Surrogate-model predictions

* Ca4Sb2O(001) (I4/mmm) on top of NiSi3P4(100) (I-42m): estimated r²SCAN+rVV10 work of separation per unit area 0.6 J m⁻²
* Ca(110) (Fm-3m) on top of ScSe(100) (Fm-3m): estimated r²SCAN+rVV10 work of separation per unit area 0.9 J m⁻²
* V6C5(0001) (P3112) on top of RuTe2(111) (Pa-3): estimated r²SCAN+rVV10 (remark: this method failed a lab check: work of separation) work of separation per unit area 2.8 J m⁻²
* TiRu(100) (Pm-3m) on top of TiB(101) (Pnma): estimated r²SCAN+rVV10 work of separation per unit area 5.2 J m⁻²
* P6/mmm YB2(10-10) on Im-3m Mo(100): estimated r²SCAN+rVV10 work of separation per unit area 7.1 J m⁻²
* Co(100) (Fm-3m) on top of K2S3(100) (Cmc21): estimated r²SCAN+rVV10 (remark: this method failed a lab check: work of separation) work of separation per unit area 1.9 J m⁻²
* Al(111) (Fm-3m) on top of SrCl2(111) (Fm-3m): estimated r²SCAN+rVV10 (remark: this method failed a lab check: work of separation) work of separation per unit area 0.3 J m⁻²
* V3B4(001) (Immm) on top of Mg(10-10) (P63/mmc): estimated r²SCAN+rVV10 work of separation per unit area 2.7 J m⁻²
* P42/mnm IrO2(101) on C2/c CaGa4O7(100): estimated r²SCAN+rVV10 (remark: this method failed a lab check: work of separation) work of separation per unit area 2.3 J m⁻²
* Pm-3m HoMg(100) on Pm-3m TmIn3(110): estimated r²SCAN+rVV10 work of separation per unit area 2.3 J m⁻²
* Pm-3m TmIn3(100) on P63mc BeO(10-10): estimated r²SCAN+rVV10 (remark: this method failed a lab check: work of separation) work of separation per unit area 1.2 J m⁻²
* PbI2(0001) (P63mc) on top of MgAl2Se4(0001) (R-3m): estimated r²SCAN+rVV10 work of separation per unit area 0.2 J m⁻²
* Ru(10-11) (P63/mmc) on top of Nb3Pt(100) (Pm-3n): estimated r²SCAN+rVV10 work of separation per unit area 5.6 J m⁻²
* P-3m1 Ta2C(10-10) on P-62m TaN(11-20): estimated r²SCAN+rVV10 work of separation per unit area 4.5 J m⁻²
* MgO(100) (Fm-3m) on top of FeGa3(101) (P42/mnm): estimated r²SCAN+rVV10 work of separation per unit area 0.6 J m⁻²
* ScSi(010) (Cmcm) on top of ScNi2(110) (Fd-3m): estimated r²SCAN+rVV10 work of separation per unit area 3.4 J m⁻²
* B13C2(0001) (R-3m) on top of VTc(111) (Pm-3m): estimated r²SCAN+rVV10 work of separation per unit area 4.3 J m⁻²
* XeIF7(001) (I4/m) on top of Rb2PbCl6(100) (Fm-3m): estimated r²SCAN+rVV10 work of separation per unit area 0.2 J m⁻²
* BaNbO3(100) (Pm-3m) on top of NbAs(001) (I41md): estimated r²SCAN+rVV10 work of separation per unit area 3.1 J m⁻²
* NiSi3P4(102) (I-42m) on top of TeO3(01-12) (R-3c): estimated r²SCAN+rVV10 work of separation per unit area 3 J m⁻²
* Ta2Te3(20-1) (C2/m) on top of Ta2C(0001) (P-3m1): estimated r²SCAN+rVV10 work of separation per unit area 1.7 J m⁻²
* LaSn3(111) (Pm-3m) on top of CaF2(111) (Fm-3m): estimated r²SCAN+rVV10 (remark: this method failed a lab check: work of separation) work of separation per unit area 0.5 J m⁻²
* Na2S5(001) (Pnma) on top of MnTiO3(10-14) (R-3): estimated r²SCAN+rVV10 work of separation per unit area 0.7 J m⁻²
* Ag(100) (Fm-3m) on top of ZnSe(110) (F-43m): estimated r²SCAN+rVV10 (remark: this method failed a lab check: work of separation) work of separation per unit area 0.8 J m⁻²
* Fm-3m YP(100) on Fm-3m PrN(100): estimated r²SCAN+rVV10 (remark: this method failed a lab check: work of separation) work of separation per unit area 0.9 J m⁻²
* NdCd(100) (Pm-3m) on top of LaZn5(0001) (P6/mmm): estimated r²SCAN+rVV10 work of separation per unit area 2.5 J m⁻²
* AuSn(10-10) (P63/mmc) on top of TbMg(100) (Pm-3m): estimated r²SCAN+rVV10 work of separation per unit area 2.7 J m⁻²
* P63/mmc Hf(0001) on P6/mmm AlB2(0001): estimated r²SCAN+rVV10 work of separation per unit area 5.8 J m⁻²
* Ag2BaSnSe4(001) (I222) on top of RbTmO2(10-14) (R-3m): estimated r²SCAN+rVV10 work of separation per unit area 0.5 J m⁻²
* PrH2(111) (Fm-3m) on top of W(111) (Pm-3n): estimated r²SCAN+rVV10 work of separation per unit area 3.2 J m⁻²
* Ir2P(110) (Fm-3m) on top of W(110) (Im-3m): estimated r²SCAN+rVV10 work of separation per unit area 5.3 J m⁻²
* P21/m NbSe3(001) on P4/nmm ZrSiSe(001): estimated r²SCAN+rVV10 work of separation per unit area 0.3 J m⁻²